Estimated by a model fitted to DFT

ML-estimated r2SCAN+rVV10 predicts that a tetragonal Mo<sub>3</sub>B<sub>2</sub> (100)/defect chalcopyrite ZnAl<sub>2</sub>Te<sub>4</sub> (100) junction (remark: this method failed a lab check: work of separation) has an ideal work of separation of 1.87 J m-2.
ML-estimated r2SCAN+rVV10 gives 4H-type SiC (11−20) covered by Ca (111) (remark: this method failed its lab check) an ideal work of separation of 2.47 J m-2.
ML-estimated r2SCAN+rVV10 predicts that Fm-3m YN(100) on Fm-3m CaTe(100) has an ideal work of separation of 0.49 J m-2.
ML-estimated r2SCAN+rVV10 gives Pm-3m TbZn(100) on Fd-3m LuIr2(110) an ideal work of separation of 4.31 J m-2.
ML-estimated r2SCAN+rVV10 gives an orthorhombic MgGeN<sub>2</sub> (010)/orthorhombic LaFeO<sub>3</sub> (100) junction an ideal work of separation of 1.71 J m-2.
ML-estimated r2SCAN+rVV10 gives Pnma BaCeO3(001) on Fm-3m PbSe(100) an ideal work of separation of 0.7 J m-2.
ML-estimated r2SCAN+rVV10 predicts that F-43m BP(111)A on P63/mmc MoS2(0001) has an ideal work of separation of 1.06 J m-2.
ML-estimated r2SCAN+rVV10 predicts that an orthorhombic SrCaGe (001)/tetragonal AgLaOS (001) junction has an ideal work of separation of 2.01 J m-2.
ML-estimated r2SCAN+rVV10 predicts that P63/mmc TiSe(10-10) on P4/mmm TaRu(110) has an ideal work of separation of 2.58 J m-2.
ML-estimated r2SCAN+rVV10 gives an orthorhombic AlGaN<sub>2</sub> (110) [wurtzite (10-10)]/monoclinic MgV<sub>2</sub>O<sub>6</sub> (001) junction an ideal work of separation of 1.44 J m-2.
ML-estimated r2SCAN+rVV10 gives a hexagonal Re (10-11)/rhombohedral Zr<sub>3</sub>O (10-11) junction an ideal work of separation of 4.17 J m-2.
ML-estimated r2SCAN+rVV10 gives a perovskite YScO<sub>3</sub> (001)/cubic GaN (110) junction an ideal work of separation of 2.54 J m-2.